# ML estimates for real and hypothetical materials (not simulated directly)

Within ML-HSE, HNbS2 [#194] (remark: without LO-TO splitting) is found to have a maximum zone-center phonon frequency (no LO-TO splitting) of 1552 cm^-1.
Within ML-r²SCAN+rVV10, Sc10Se3 [#221] (remark: without LO-TO splitting) is found to have a maximum zone-center phonon frequency (no LO-TO splitting) of 276 cm^-1.
Within ML-r²SCAN+rVV10, C6H16F2N4O2 [P1] (remark: without LO-TO splitting) is found to have a maximum zone-center phonon frequency (no LO-TO splitting) of 3455 cm^-1.
Ba2CaSnS4 [#10] was studied in ML-r²SCAN+rVV10 (remark: without LO-TO splitting), where its maximum zone-center phonon frequency (no LO-TO splitting) equals 255 cm^-1.
La3AlSc4O12 [Pm] was studied in ML-r²SCAN (remark: without LO-TO splitting), where its maximum zone-center phonon frequency (no LO-TO splitting) equals 714 cm^-1.
Within ML-r²SCAN, Ga2Si [#51] (remark: without LO-TO splitting) is found to have a maximum zone-center phonon frequency (no LO-TO splitting) of 346 cm^-1.
Within ML-r²SCAN+rVV10, Ba3SeTe2 [#71] (remark: without LO-TO splitting) is found to have a maximum zone-center phonon frequency (no LO-TO splitting) of 126 cm^-1.
Within ML-r²SCAN, Bi2VO5 [#40] (remark: without LO-TO splitting) is found to have a maximum zone-center phonon frequency (no LO-TO splitting) of 818 cm^-1.
La2Co6SiGe4 [#6] was studied in ML-r²SCAN (remark: without LO-TO splitting), where its maximum zone-center phonon frequency (no LO-TO splitting) equals 344 cm^-1.
ZrZn2 [Fd-3m] was studied in ML-r²SCAN (remark: without LO-TO splitting), where its maximum zone-center phonon frequency (no LO-TO splitting) equals 265 cm^-1.
Within ML-r²SCAN+rVV10, Cs8SnSb4 [#227] (remark: without LO-TO splitting) is found to have a maximum zone-center phonon frequency (no LO-TO splitting) of 148 cm^-1.
Within ML-r²SCAN+U, MgGe4Mo2N8O4 [#2] (remark: without LO-TO splitting) is found to have a maximum zone-center phonon frequency (no LO-TO splitting) of 1037 cm^-1.